Estimates, from a fitted model

For each compound: ML-estimated Debye temperature [kelvin]; ML-estimated Young's modulus [GPa]; ML-estimated volume per atom [Å^3]
AlMn3GaNb6Se21 = 222, 57, 23.1
KSnON = 361, 110, 16.43
ZnZrBi2Pt2 = 198, 100, 22.0
La5In4Bi5 = 173, 68, 30.9
PdRh2 = 419, 280, 14.09
Mo0.49Nb0.51Se2 = 234, 75, 20.7
Sm0.01Mg2.99Sb2 = 227, 40, 26.3
Y0.86Ti0.14Fe2 = 349, 120, 16.19